Compound	Space group	Functional	Optical birefringence
LaZn₃P₃	Aem2	ML-HSE	0.104